Surrogate-model predictions

At the ML-estimated r²SCAN+rVV10 level, Pnma Co2Si(100) on R-3m KPrO2(10-14) (remark: this method failed a lab check: work of separation) shows a W_sep of 1.53 J/m2.
According to ML-estimated r²SCAN+rVV10, Fm-3m LaP(100) on Fm-3m Na2Te(110) has a W_sep of 0.47 J/m2.
At the ML-estimated r²SCAN+rVV10 level, Pm-3m RuAl(110) on P4/nmm BiOF(001) (remark: this method failed a lab check: work of separation) shows a W_sep of 0.88 J/m2.
According to ML-estimated r²SCAN+rVV10, Fd-3m Si(111) on P-3m1 Er2O2Se(01-11) has a W_sep of 1.47 J/m2.
At the ML-estimated r²SCAN+rVV10 level, Fm-3m Cu(110) on P-31m CaSb2O6(10-11) (remark: this method failed a lab check: work of separation) shows a W_sep of 1.49 J/m2.
At the ML-estimated r²SCAN+rVV10 level, Fd-3m ZnAl2S4(110) on Pnma ScAlO3(100) shows a W_sep of 1.04 J/m2.
According to ML-estimated r²SCAN+rVV10, P63/mmc La(0001) on C2/m Nb2Se(100) has a W_sep of 2.12 J/m2.
According to ML-estimated r²SCAN+rVV10, NiAl(110) covered by V2GaC(10-10) has a W_sep of 2.02 J/m2.
At the ML-estimated r²SCAN+rVV10 level, P21/c Ag2SiS3(001) on I4/mmm Sr4As2O(001) shows a W_sep of 0.92 J/m2.
According to ML-estimated r²SCAN+rVV10, Li(100) covered by Pd2B(110) has a W_sep of 2.39 J/m2.
At the ML-estimated r²SCAN+rVV10 level, LaCu2(0001) covered by B13C2(0001) shows a W_sep of 3.21 J/m2.
According to ML-estimated r²SCAN+rVV10, MgAl2C2(0001) covered by tetragonal BaTiO3(100) has a W_sep of 2.21 J/m2.
At the ML-estimated r²SCAN+rVV10 level, I4/mmm Sr3Ti2O7(001) on Fm-3m GeTe(100) shows a W_sep of 0.67 J/m2.
According to ML-estimated r²SCAN+rVV10, P4132 Ta3Al2C(110) on P-3m1 Zr5Te6(11-20) has a W_sep of 2.51 J/m2.
According to ML-estimated r²SCAN+rVV10, CuBSe2(101) covered by AgGaSe2(101) has a W_sep of 0.78 J/m2.
According to ML-estimated r²SCAN+rVV10, Re(10-10) covered by Co2MnGa(100) has a W_sep of 5.43 J/m2.
According to ML-estimated r²SCAN+rVV10, PdHg(110) covered by ThP(100) has a W_sep of 1.77 J/m2.
According to ML-estimated r²SCAN+rVV10, BaB2O4(11-20) covered by TiB2(10-12) (remark: this method failed a lab check: work of separation) has a W_sep of 1.3 J/m2.
At the ML-estimated r²SCAN+rVV10 level, R-3c Zr3O(0001) on R-3 MgTiO3(01-12) (remark: this method failed a lab check: work of separation) shows a W_sep of 2.57 J/m2.
At the ML-estimated r²SCAN+rVV10 level, a film of Zn(0001) on FeB-type TiB(101) (remark: this method has passed no lab check, and failed one on pairs that react) shows a W_sep of 2.41 J/m2.
According to ML-estimated r²SCAN+rVV10, TaNi2(001) covered by Nb3Ge(100) has a W_sep of 4.5 J/m2.
At the ML-estimated r²SCAN+rVV10 level, Zn3P2(001) covered by Zr3Ge(100) (remark: this method failed a lab check: work of separation) shows a W_sep of 2.78 J/m2.
According to ML-estimated r²SCAN+rVV10, FeBO3(10-11) covered by rhombohedral Al2O3(01-12) has a W_sep of 1.51 J/m2.
At the ML-estimated r²SCAN+rVV10 level, KLaS2(10-14) covered by SnF3(110) shows a W_sep of 0.49 J/m2.